Estimated by a model fitted to DFT

HfO2 in Pca21, Co migration by the interstitial mechanism, polar orthorhombic, charge +2 by surrogate HSE06 hybrid DFT -> migration barrier 2.59 eV